Estimates, from a fitted model

Columns: ML-estimated bulk modulus B [gigapascals]; ML-estimated enthalpy of formation from the elements [eV/atom]
Ir3Mo3N | 385 -0.30
Gd0.99Dy0.01Fe2Al9 | 104 -0.35
YbP4O8 | 32.0 -2.5
HfZrTaTi | 103 -0.06
Te2CS | 15.2 0.27
Al6P | 81 -0.14
Rb3Sr2Ge3W2F21 | 30.4 -2.9
V2Ir3O11 | 170 -1.4
Br3Eu | 23.8 -2.0
GaSi3 | 81 0.02
La0.53Ho2.47NbO7 | 139 -3.6
Mg2Mo3N [P4_132, no. 213] | 184 -0.28
CaH2SO5 | 47.3 -2.0
W2N | 382 -0.18
LuGaTl2 | 62 -0.31
SmGa2Pt | 105 -0.9
HfAg4O4 | 86 -1.3
Nd0.9Y0.1Se | 76 -2.1
NaCaF3 | 57 -3.7
YBS3 | 65 -1.5
Cd0.74Fe0.1692Mn0.0108Mg0.08Al2O4 | 187 -2.9
Mg3Zn2N | 76 -0.40
NaCdBa2F7 | 55 -3.5
Cd1.1Ga1.9S4 | 46.7 -0.9